Estimates from a network trained on simulations for materials that may not exist.

[ML-r2SCAN+U] Zn2Fe(VO4)2 in P-1, No. 2, at 300 K: c-axis lattice thermal conductivity = 2.79 W/(m·K)
[ML-r2SCAN] SrOsO3 in Cmcm, No. 63: interband ε_2 at 1 eV = 5.11